Estimated by a model fitted to DFT

* Ga(010) on HfN(110) (rock salt structure): ML-predicted r2SCAN+rVV10 (remark: this method has passed no lab check, and failed one on pairs that react) work of separation 2.6 J/m²
* Im-3m Li (110) on an I4/mmm TiAl3 (112) substrate: ML-predicted r2SCAN+rVV10 work of separation 1.6 J/m²